ML-r²SCAN+rVV10 shifted to the HSE06 gap predicts that RbVOBr4 in C2 has a refractive index at 589 nm of 2.63. ML-r2SCAN predicts that ScTi6Ga2B6 in P-1 has a wavelength (dip in reflectance) of 513 nm. ML-r2SCAN predicts that Al24Co7Sb6Rh3 in P-62m has an elastic constant (C33) of 174 GPa. ML-r2SCAN predicts that NbVCo11Ag2 in P4/mmm has a Curie Weiss temperature of 979 K. ML-r2SCAN predicts that Y4Zr3Sc4Cu9Si3 in P-42m (remark: probably metallic, and in good metals electrons carry most of the heat) has a minimum lattice thermal conductivity of 0.85 W/(m K). ML-r2SCAN predicts that Cu2Bi3V3O14 in P-1 has a predicted band gap with spin-orbit coupling of 1.36 eV. ML-r²SCAN+U predicts that MgCo5Ti(PO4)6 in P1 has a universal anisotropy index of 0.59. ML-r2SCAN predicts that YAgGe in Pnma has a highest plasma frequency of 1.58 eV. ML-r2SCAN predicts that SrCo(O2)2 in C2 has a largest longitudinal g of 89 mV m/N. ML-r2SCAN gives Y3Zr3RhTe2 in P-62m a lowest plasma frequency of 1.57 eV. ML-r²SCAN+rVV10 gives Tl6PbI8 in R-3 a distance to the next conduction band of 0.11 eV. ML-r2SCAN predicts that ScPdCu in P-6m2 has a reflectance (450 nm) of 48.4 %. ML-r²SCAN shifted to the HSE06 gap + spin-orbit coupling predicts that Ag2PbSnCl6 in R3 has a refractive index at 589 nm (across c) of 2.18. ML-r2SCAN gives ScHf4Ag5 in P4/mmm a cohesive energy with spin-orbit coupling of 4.22 eV/atom. ML-r2SCAN gives CaTiTaIr2 in I-4m2 a plasmonic quality −ε1/ε2 at 633 nm of 0.00. ML-r2SCAN predicts that layered perovskite distrontium iridium tetroxide has a vibrational free energy (100 K) of 49.2 meV/atom.